Estimates for ideal, clean interfaces

{"formula": "Cmcm YGe(001)/P6_3/mmc niobium diselenide (0001) junction", "xc": "ML-r2SCAN+rVV10", "work of separation [J/m^2]": 1.3}
{"formula": "Im-3m V(100) on Pnnm NiSb2(101)", "xc": "ML-r2SCAN+rVV10", "work of separation [J/m^2]": 2.8}
{"formula": "Fm-3m Pt(110) on Cmcm TlI(010)", "xc": "ML-r2SCAN+rVV10", "remark": "this method failed a lab check: work of separation", "work of separation [J/m^2]": 1.3}
{"formula": "Fm-3m Ag(100) on I4/mcm TlInSe2(110)", "xc": "ML-r2SCAN+rVV10", "remark": "this method failed a lab check: work of separation", "work of separation [J/m^2]": 1}
{"formula": "R-3m RbSmSe2(10-14)/F-43m Li2AgSb(110) junction", "xc": "ML-r2SCAN+rVV10", "work of separation [J/m^2]": 0.6}
{"formula": "P-3m1 NiTe2(0001) on P63mc AlN(10-10)", "xc": "ML-r2SCAN+rVV10", "remark": "this method failed a lab check: work of separation", "work of separation [J/m^2]": 0.7}
{"formula": "P2_1/c molybdenum dioxide (010)/P6_3/mmc hafnium(0001) junction", "xc": "ML-r2SCAN+rVV10", "work of separation [J/m^2]": 4.3}
{"formula": "P6/mmm NbAu2(10-10)/Fm-3m magnesium germanide (110) junction", "xc": "ML-r2SCAN+rVV10", "remark": "this method failed a lab check: work of separation", "work of separation [J/m^2]": 2.8}
{"formula": "I-42m Cu2CdSnTe4(101) on Pn-3m SiC2N4(110)", "xc": "ML-r2SCAN+rVV10", "work of separation [J/m^2]": 0.4}
{"formula": "P3221 SiO2(10-10) on Pnnm RuAs2(010)", "xc": "ML-r2SCAN+rVV10", "work of separation [J/m^2]": 1.8}
{"formula": "palladium(111)/barium sulfate (100)", "xc": "ML-r2SCAN+rVV10", "remark": "this method failed a lab check: a work of adhesion's change between two substrates", "work of separation [J/m^2]": 0.6}
{"formula": "R-3m KYS2(10-14)/Fm-3m chromium nitride (100) junction", "xc": "ML-r2SCAN+rVV10", "work of separation [J/m^2]": 0.8}